AlZr₆N₄ [P6₃/mmc, #194] by ML-r²SCAN => electron-phonon resistivity at 300 K 79 μΩ cm
Ag8ZnGa2 [C2/m] by ML-GGA-PBEsol => electron-phonon resistivity at 300 K 8 μΩ cm
Nb₃B₄ [P4₂/nmc, #137] by ML-r²SCAN => electron-phonon resistivity at 300 K 12 μΩ cm
Zr2ZnFe2Cu [C2/m] by ML-r²SCAN => electron-phonon resistivity at 300 K 57 μΩ cm
Ca₆Ti₃Pd₈Au₄ [I4/mmm, #139] by ML-r²SCAN => electron-phonon resistivity at 300 K 30 μΩ cm
Sr₂Co₆P₅ [I4/mmm, #139] by ML-r²SCAN => electron-phonon resistivity at 300 K 25 μΩ cm
ScPdB2 [Cmcm] by ML-GGA-PBEsol => electron-phonon resistivity at 300 K 21 μΩ cm
Cu₅Sn₄ [P1, #1] by ML-GGA-PBEsol => electron-phonon resistivity at 300 K 12 μΩ cm
WCoSi [P6̄2m, #189] by ML-r²SCAN => electron-phonon resistivity at 300 K 122 μΩ cm
Ce₅Th₅Ti₂N₁₂ [Fmmm, #69] by ML-r²SCAN => electron-phonon resistivity at 300 K 43 μΩ cm
In6Se7 [P21/m] by ML-r²SCAN => electron-phonon resistivity at 300 K 120 μΩ cm
Zn₂Re₄Sb₄Au [P6₃/mmc, #194] by ML-r²SCAN => electron-phonon resistivity at 300 K 126 μΩ cm